# Machine-learning estimates for real and hypothetical materials (not calculations)

Calculations on cubic Sc2Ni6H in #225 with ML-r²SCAN yield an estimated band gap of 0.00 eV. Calculations on hexagonal Re(0001)/cubic Li2Te(111) with ML-r²SCAN+rVV10 with HSE06 band edges (remark: this method failed a lab check) yield an electron barrier of 0.68 eV. With ML-HSE06, we obtain for tetragonal In4SiS6 in #87 an estimated band gap of 0.74 eV. Calculations on orthorhombic Pa2Ni3Si5 in #72 with ML-r²SCAN yield a plasma frequency of 2.27 eV.